Estimates, from a fitted model

At room temperature, Rh6S (R-3m) has an ML-estimated rigidity modulus of 97 GPa.